Estimates for ideal, clean interfaces

According to estimated r2SCAN+rVV10, Fd-3m MgIn2S4(100) on P4/nmm Bi2OS2(001) has a separation work of 0.32 J m⁻².

According to estimated r2SCAN+rVV10, Fe(110) (Im-3m) deposited on PrMg2(110) (Fd-3m) has a separation work of 2.99 J m⁻².

At the estimated r2SCAN+rVV10 level, ZnAl2S4(110) (Fd-3m) deposited on Rb2SnCl6(110) (Fm-3m) shows a separation work of 0.29 J m⁻².

At the estimated r2SCAN+rVV10 level, VN(100) (Fm-3m) deposited on Ca2SnO4(111) (Pbam) (remark: this method failed a lab check: work of separation) shows a separation work of 1.34 J m⁻².

According to estimated r2SCAN+rVV10, Pb2ZrTiO6(110) (I4mm) [perovskite (100)] deposited on CuInO2(01-12) (R-3m) has a separation work of 1.11 J m⁻².

At the estimated r2SCAN+rVV10 level, TiTc(111) (Pm-3m) deposited on Fe2O3(0001) (R-3c) (remark: this method failed a lab check: work of separation) shows a separation work of 3.41 J m⁻².

According to estimated r2SCAN+rVV10, NbN(100) (Fm-3m) deposited on Ti3AlC(100) (Pm-3m) has a separation work of 2.95 J m⁻².

According to estimated r2SCAN+rVV10, I-4 Ni3P(110) on Fm-3m Xe(111) (remark: this method failed a lab check: work of separation) has a separation work of 0.26 J m⁻².